Surrogate-model predictions

Q: What does surrogate r2SCAN+rVV10 give for ScNi2(111) with a titanium(10-10) overlayer?
A: The work of separation is 4.99 J/m2.

Q: What does surrogate r2SCAN+rVV10 give for Ti3AlC(110) with an actinium dihydride (111) overlayer?
A: The work of separation is 2.02 J/m2.

Task: estimate the surrogate r2SCAN+rVV10 result for calcium hydride chloride (001) with a silver chloride (100) overlayer.
Answer: work of separation 0.56 J/m2

Q: What does surrogate r2SCAN+rVV10 give for ErMg(100) with a trinickel boride (011) overlayer?
A: The work of separation is 4.03 J/m2.

Task: estimate the surrogate r2SCAN+rVV10 result for P63mc MoN(11-20) on Pm-3m ScAl3(111).
Answer: work of separation 3.56 J/m2

Task: estimate the surrogate r2SCAN+rVV10 result for Hf2N2S(0001) with a cuprous chromite (1-102) overlayer.
Answer: work of separation 1.55 J/m2

Q: What does surrogate r2SCAN+rVV10 give for cubic zinc sulfide (110) with a beryllium telluride (110) overlayer?
A: The work of separation is 1.37 J/m2.

Task: estimate the surrogate r2SCAN+rVV10 result for InGaO3(0001) with a sodium yttrium sulfide (0001) overlayer.
Answer: work of separation 0.8 J/m2

Q: What does surrogate r2SCAN+rVV10 give for AlGaN2(010) [wurtzite (10-10)] with a magnesium germanium nitride (100) overlayer?
A: The work of separation is 4.18 J/m2.

Task: estimate the surrogate r2SCAN+rVV10 result for potassium telluride (111) with a calcium fluoride (111) overlayer.
Answer: work of separation 0.21 J/m2

Q: What does surrogate r2SCAN+rVV10 give for Na2PtO2(010) with a Mg2NF(001) overlayer?
A: The work of separation is 0.84 J/m2.

Task: estimate the surrogate r2SCAN+rVV10 result for zirconium(10-11) with a LiTl(110) overlayer.
Answer: work of separation 2.08 J/m2

Task: estimate the surrogate r2SCAN+rVV10 result for P63/mmc Dy(10-10) on Cmc21 Gd3GaO6(110) (remark: this method failed a lab check: work of separation).
Answer: work of separation 1.98 J/m2

Task: estimate the surrogate r2SCAN+rVV10 result for magnesium(10-10) with a pentavanadium trisilicide (101) overlayer.
Answer: work of separation 2.38 J/m2

Task: estimate the surrogate r2SCAN+rVV10 result for I4/mcm Mo5Ge3(100) on Fm-3m Pd(100).
Answer: work of separation 3.62 J/m2

Task: estimate the surrogate r2SCAN+rVV10 result for yttrium orthoaluminate (100) with a pentatantalum trisilicide (110) overlayer (remark: this method failed a lab check: work of separation).
Answer: work of separation 2.1 J/m2

Q: What does surrogate r2SCAN+rVV10 give for P63/mmc Hf(10-11) on I4/mmm Hf3Te2(001)?
A: The work of separation is 1.65 J/m2.

Task: estimate the surrogate r2SCAN+rVV10 result for CuAl(001) with an YZn(110) overlayer.
Answer: work of separation 2.76 J/m2

Task: estimate the surrogate r2SCAN+rVV10 result for a film of lithium(110) on polar orthorhombic hafnia-structured hafnium oxide (210) (remark: this method failed a lab check: a work of adhesion's change between two substrates).
Answer: work of separation 1.55 J/m2

Task: estimate the surrogate r2SCAN+rVV10 result for I4/mcm V5Si3(110) on Pm-3m BaZrO3(110) (remark: this method failed a lab check: work of separation).
Answer: work of separation 2.05 J/m2

Task: estimate the surrogate r2SCAN+rVV10 result for scandium(III) selenide (001) with a niobium-tin(110) overlayer (remark: this method failed a lab check: work of separation).
Answer: work of separation 2.16 J/m2

Task: estimate the surrogate r2SCAN+rVV10 result for germanium(110) with a BiGaO3(001) overlayer.
Answer: work of separation 1.18 J/m2

Q: What does surrogate r2SCAN+rVV10 give for magnesium diboride (10-11) with an indium bismuthide (001) overlayer?
A: The work of separation is 0.81 J/m2.

Task: estimate the surrogate r2SCAN+rVV10 result for niobium phosphide (001) with a lead(100) overlayer.
Answer: work of separation 2.5 J/m2

Task: estimate the surrogate r2SCAN+rVV10 result for ruthenium dioxide (100) with a NbIr(100) overlayer.
Answer: work of separation 4.66 J/m2

Q: What does surrogate r2SCAN+rVV10 give for titanium aluminide (101) with a LaCuO3(10-14) overlayer?
A: The work of separation is 5.86 J/m2.

Task: estimate the surrogate r2SCAN+rVV10 result for Pm-3m LaPb3(110) on Fm-3m Pt(111).
Answer: work of separation 3.04 J/m2

Q: What does surrogate r2SCAN+rVV10 give for zinc telluride (111)B with a Ta5N6(0001) overlayer (remark: this method failed a lab check: work of separation)?
A: The work of separation is 1.88 J/m2.

Q: What does surrogate r2SCAN+rVV10 give for zinc oxide (11-20) with a HoHg(110) overlayer (remark: this method failed a lab check: work of separation)?
A: The work of separation is 2.36 J/m2.

Q: What does surrogate r2SCAN+rVV10 give for yttrium platinum antimonide (110) with a calcium orthostannate (101) overlayer?
A: The work of separation is 1.5 J/m2.

Task: estimate the surrogate r2SCAN+rVV10 result for zinc monoantimonide (010) with a HfRu(100) overlayer (remark: this method failed a lab check: work of separation).
Answer: work of separation 3 J/m2

Task: estimate the surrogate r2SCAN+rVV10 result for hexagonal boron nitride (0001) with a mercury polonide (110) overlayer (remark: this method failed a lab check: work of separation).
Answer: work of separation 0.4 J/m2